Surrogate-model predictions

With surrogate r2SCAN+rVV10, we obtain for cubic BaNbO$_3$(100) deposited on cubic ZrN(100) an ideal work of separation of 1.68 J/m2. With surrogate r2SCAN+rVV10, we obtain for fcc Al(110) deposited on pyrite-type PdAs$_2$(100) an ideal work of separation of 1.69 J/m2. With surrogate r2SCAN+rVV10, we obtain for Fm-3m Fe3Al(110) on I4/m Nb5Se4(100) an ideal work of separation of 1.58 J/m2. Calculations on Fm-3m Cu(111) on Ibam Ba2ZnAs2(010) with surrogate r2SCAN+rVV10 (remark: this method failed a lab check: work of separation) yield an ideal work of separation of 1.09 J/m2. Calculations on orthorhombic Ru$_2$Si(010) deposited on orthorhombic LiB$_3$O$_5$(100) with surrogate r2SCAN+rVV10 (remark: this method failed a lab check: work of separation) yield an ideal work of separation of 0.79 J/m2. With surrogate r2SCAN+rVV10, we obtain for hexagonal Zr$_5$Al$_3$C(0001) deposited on rhombohedral Cs$_2$O(0001) (remark: this method failed a lab check: work of separation) an ideal work of separation of 0.51 J/m2. With surrogate r2SCAN+rVV10, we obtain for hexagonal YB$_2$(10$\bar{1}$0) deposited on trigonal SiTe$_2$(10$\bar{1}$0) an ideal work of separation of 2.79 J/m2. With surrogate r2SCAN+rVV10, we obtain for orthorhombic LaRh(010) deposited on chalcopyrite CuBS$_2$(110) (remark: this method failed a lab check: work of separation) an ideal work of separation of 1.12 J/m2. With surrogate r2SCAN+rVV10, we obtain for fcc Pd(100) deposited on orthorhombic Bi$_2$SiO$_5$(100) (remark: this method failed a lab check: work of separation) an ideal work of separation of 1.61 J/m2. Calculations on tetragonal MnIr(112) deposited on tetragonal TiGa$_3$(112) with surrogate r2SCAN+rVV10 yield an ideal work of separation of 3.64 J/m2. Calculations on orthorhombic YGe$_3$(010) deposited on hexagonal Ti$_2$AlC(0001) with surrogate r2SCAN+rVV10 yield an ideal work of separation of 4.09 J/m2. Calculations on C15 YNi$_2$(111) deposited on tetragonal Ta$_2$Ni(110) with surrogate r2SCAN+rVV10 yield an ideal work of separation of 4.34 J/m2.